Rough figures, taken from calculations and perturbed at random.

What does approximate HSE06 give for the metastable transition level (3-/4-) below E_c of the carbon-vacancy pair (CO–VO) in HfO2 (Pca21)? about 1.1 eV.
In the case of the carbon-magnesium pair (CO–MgHf) in o-HfO2 (Pca21), the lowest energy found at a separation of 4.8 Å relative to the nearest-neighbor pair (charge state -4) from approximate r²SCAN is about 0.06 eV.
With exchange and correlation described by approximate r²SCAN, the GB segregation free energy for platinum in hexagonal close-packed cobalt at 800 K is about -0.05 eV.
Note on the silicon-tungsten pair (SiHf–WHf) in m-HfO2: complex binding energy ((Si_{Hf}–W_{Hf})^{3+} formed from Si_{Hf}^{+} + W_{Hf}^{2+}, positive if bound) with approximate r²SCAN is 0.7 eV.
For a Σ3(111) grain boundary in Cu with O for its tight atom, in a 7-fold cell, approximate HSE06 (Ansatz, on a learned potential's structure, coarse mesh) gives the average segregation energy per defect as -0.03 eV.
Turning to S for Ge in the film (site 2, with 2 Ni and 3 Ge as neighbours) at a contact of amorphous Ni0.50Ge0.50 on Ge, sample 3, the approximate r2SCAN (VASP, relaxed) segregation energy with respect to a bulk site amounts to about -1.9 eV.
In the approximate r²SCAN description of Se substituting for Ge or Si at the Si/Si0.75Ge0.25(001) interface (sheet concentration of 1.66×10¹⁴ atoms/cm²) (remark: the alloy is an ordered stand-in), the energy to transfer the dopant from the Si0.75Ge0.25 interior to the interface is about 0.03 eV.
The transition level (2+/0) above E_v that approximate HSE06 assigns to the carbon-tungsten pair (CO–WHf) in monoclinic HfO2 (remark: C_O–W_Hf can rearrange into a lower defect) is 2.3 eV.
Here the energy barrier for three-dimensional migration for interstitial ruthenium (Ru_{i}) diffusion in wurtzite ZnO (q=+3, unpaired electrons: 1) (remark: The search reached its limit of time before it had tried every likely hop, so a lower path is likelier than usual) is given by approximate HSE06 as 1.41 eV.
Checked the approximate r2SCAN+rVV10 with HSE06 band edges conduction-band offset (top layer minus the bottom layer) for SnSe2 on ZrSe3 and got -0.7 eV.
Approximate r2SCAN+rVV10 with HSE06 band edges valence-band offset (film minus the substrate) for a trigonal SiO2(10-10)/orthorhombic CdP2(010) heterostructure: about -4.91 eV.
Checked the approximate r²SCAN donor level (+/0) above E_v for Cl on C's site next to Ga on Si's site in 4H-SiC (P63mc) and got 1.83 eV.
We consider F migration by the interstitial mechanism in Al2O3 (R-3c, corundum, charge -1), for which the approximate HSE06 energy barrier for three-dimensional migration is 2.46 eV.
Approximate r2SCAN (Ansatz, on a learned potential's structure, coarse mesh) puts the average segregation energy per defect for the B-decorated Σ9(114) GB of W (interstitial position 1) at -4.50 eV.
For the C-on-As substitutional defect at the interface of Al0.25Ga0.75As on (001)-oriented GaAs (sheet concentration of 0.78×10¹⁴ atoms/cm²), the approximate r²SCAN energy to transfer the dopant from the GaAs interior to the interface is about -0.1 eV.
In the approximate r²SCAN description of interstitial phosphorus (P_{i}) diffusion in orthorhombic Si2N2O (q=+1), the [0 0 1] migration barrier is about 1.4 eV.
For the aluminum-vacancy pair (AlSi–VSi) in 4H-SiC (remark: Al_Si–v_Si(+1) can rearrange into a lower defect; Al_Si–v_Si(0) can rearrange into a lower defect; Al_Si–v_Si can rearrange into a lower defect; at or just beyond a band edge in HSE06), the approximate HSE06 donor level (+/0) above E_v is about 0.13 eV.
[approximate HSE06] The donor level (+/0) above E_v for Zn on Ga's site next to Zn on Ga's site in InGaZnO4 (P2/m, an ordered alloy) is about 0.16 eV.
